{"compound": "monolayer ZrS3 on ZrTe2", "method": "ML-r²SCAN+rVV10", "W_ad (unrelaxed) [J/m^2]": 0.3}
{"compound": "monolayer PdSe2 on VN(100)", "method": "ML-r²SCAN+rVV10", "W_ad (unrelaxed) [J/m^2]": 0.9}
{"compound": "monolayer WSSe (Se side down) on Sn(101)", "method": "ML-r²SCAN+rVV10", "W_ad (unrelaxed) [J/m^2]": 0.4}
{"compound": "monolayer arsenene on an Y(0001) electrode", "method": "ML-r²SCAN+rVV10", "W_ad (unrelaxed) [J/m^2]": 4.0}